# Learned estimates of DFT results for materials that may not exist

Calculations on silver at an interstitial site (Ag$_{i}$) in orthorhombic Cd$_2$CuGaS$_4$ [Pmn2$_1$] (in the growth that favours it most) with ML-r2SCAN+rVV10 with HSE06 band edges (remark: further charges may be stable) yield an energy of defect formation with the Fermi level at the gap centre of 1.2 eV. With ML-r²SCAN, we obtain for the orthorhombic BGa(111) surface [Cmcm] an adsorption energy E$_{ads}$ of H at the r2SCAN level of -0.2 eV. Calculations on hexagonal Ag$_2$Br$_6$CdLi$_2$ [P6$_3$mc] with ML-r²SCAN yield an estimated bandgap of 2.5 eV. With ML-r²SCAN, we obtain for the orthorhombic C$_2$MoZr$_4$(001) surface [Cmcm] a WF of 3.6 eV. Calculations on the dilute limit of Sr doping in fcc Cu with ML-r²SCAN yield a ΔH$_{sol}$ (elemental solute reference) of 3.0 eV. With ML-r²SCAN, we obtain for cubic CuIr$_7$ [Fm$\bar{3}$m] an estimated bandgap of 0.0 eV. Calculations on the monoclinic Al$_2$GaO$_6$Sc(110) surface [Cm] with ML-r²SCAN yield a VBM depth below vacuum of 7.1 eV. With ML-r2SCAN with HSE06's shift, we obtain for amorphous La64Ti15Mg13P8 oxide (remark: a learned potential made the glass; this method failed a lab check) an estimated E$_{Tauc}$ of 4.7 eV. Calculations on the triclinic B$_2$Fe$_3$Pd(001) surface [P$\bar{1}$] with ML-r²SCAN yield an adsorption energy E$_{ads}$ of O at the r2SCAN level of -0.5 eV. Calculations on amorphous Fe41Al39Y11Mg9 oxide with ML-r2SCAN with HSE06's shift (remark: a learned potential made the glass; this method failed a lab check) yield an estimated E$_{Tauc}$ of 4.3 eV. With ML-r²SCAN, we obtain for hexagonal Ca$_3$LiO [P6$_3$/mmc] a K$_0$ of 26 GPa. With ML-r2SCAN+rVV10, we obtain for the orthorhombic As$_2$Ba$_4$O(001) surface [Pbca] a VBM depth below vacuum of 2.4 eV.